# ML estimates for real and hypothetical materials (not simulated directly)

When amorphous Mg0.7Hf0.3O1.3 on Ge7Sn is calculated with ML-r2SCAN with hybrid band edges (remark: a learned potential made the glass; this method failed a lab check), the electron barrier is 3.11 eV.
When amorphous B1O1.09N0.27 on 4H-SiC is calculated with ML-r2SCAN with hybrid band edges (remark: a learned potential made the glass; this method failed a lab check), the electron barrier is 3.52 eV.
We ran ML-r2SCAN with hybrid band edges on amorphous La0.8Fe0.2O1.09N0.27/GaN (remark: a learned potential made the glass; this method failed a lab check) and found that its electron barrier is 1.14 eV.
We ran ML-r2SCAN with hybrid band edges on amorphous Zn0.5Nb0.5O1.27N0.32/4H-SiC (remark: a learned potential made the glass; this method failed a lab check) and found that its electron barrier is -0.45 eV.
We ran ML-r2SCAN with hybrid band edges on amorphous Y0.9Ti0.1O0.94N0.4/Si (remark: a learned potential made the glass; this method failed a lab check) and found that its electron barrier is 1.14 eV.
We ran ML-r2SCAN with hybrid band edges on amorphous Ca2Sc2O5/InP (remark: a learned potential made the glass; this method failed a lab check) and found that its electron barrier is 2.50 eV.
When amorphous Sm0.7Ba0.3O1.35/SiGe3 is calculated with ML-r2SCAN with hybrid band edges (remark: a learned potential made the glass; this method failed a lab check; 4f levels left out), the electron barrier is 1.88 eV.
When amorphous LaFeO3/GaN is calculated with ML-r2SCAN with hybrid band edges (remark: a learned potential made the glass; this method failed a lab check), the electron barrier is 1.44 eV.
When amorphous Pr0.7Zr0.3O1N0.43 on GaN is calculated with ML-r2SCAN with hybrid band edges (remark: a learned potential made the glass; this method failed a lab check; 4f levels left out), the electron barrier is 0.93 eV.
We ran ML-r2SCAN with hybrid band edges on amorphous Mg0.8Lu0.2O1.1/Si (remark: a learned potential made the glass; this method failed a lab check) and found that its electron barrier is 1.47 eV.
When amorphous Y0.5La0.5S0.91N0.39/GaN is calculated with ML-r2SCAN with hybrid band edges (remark: a learned potential made the glass; this method failed a lab check), the electron barrier is 0.66 eV.
When amorphous NbLaO4 on GaN is calculated with ML-r2SCAN with hybrid band edges (remark: a learned potential made the glass; this method failed a lab check), the electron barrier is 1.38 eV.
We ran ML-r2SCAN with hybrid band edges on amorphous Zr0.7Nb0.3O2.15/1L-WSe2 (remark: a learned potential made the glass; this method failed a lab check) and found that its electron barrier is 0.31 eV.
When amorphous Er0.7Si0.3O1.65/GaN is calculated with ML-r2SCAN with hybrid band edges (remark: a learned potential made the glass; this method failed a lab check; 4f levels left out), the electron barrier is 2.27 eV.
When amorphous DyO1.22N0.52/GaN is calculated with ML-r2SCAN with hybrid band edges (remark: a learned potential made the glass; this method failed a lab check; 4f levels left out), the electron barrier is 1.00 eV.
When amorphous Ca0.7Al0.3O1.15/1L-MoS2 is calculated with ML-r2SCAN with hybrid band edges (remark: a learned potential made the glass; this method failed a lab check), the electron barrier is 3.36 eV.